formula  method  unrelaxed work of separation W_sep [J/m2]
monolayer WSi2N4 on a Td-WTe2 electrode  ML-r2SCAN+rVV10  0.3
monolayer MoSe2 on In(101)  ML-r2SCAN+rVV10  0.4
monolayer palladium disulfide on a tin (101) electrode  ML-r2SCAN+rVV10  0.4
monolayer bismuth oxybromide on an AuIn2 (111) electrode  ML-r2SCAN+rVV10  0.3